Calculated results with some random noise added

approximate HSE06 predicts that a complex of Li at a Ga site and Sc replacing a Ga atom in wurtzite GaN has a 0/-1 thermodynamic level (from VBM) of 1.11 eV.
approximate HSE06 gives P on Si's site next to interstitial H in alpha-quartz SiO2 [P3221] (remark: P_Si–H_i(+2) is lower with its parts further apart) a E(+2/0) − E_VBM of 3.26 eV.
approximate HSE06 gives a single As atom replacing Ge directly beside N on the O sublattice in rutile GeO2 [P42/mnm] (remark: As_Ge–N_O(+4) has rearranged away from the named sites; As_Ge–N_O(+4) may not be converged) a E(+4/+1) − E_VBM of 0.55 eV.
approximate HSE06 predicts that an extra H atom between lattice sites in the first coordination shell of the V_Hf defect in HfZrO4 [Pc] (an ordered alloy) (remark: the host may rearrange around v_Hf–H_i(+1); the host may rearrange around v_Hf–H_i(0)) has a location of ε(+1/0) above the valence band edge of 0.84 eV.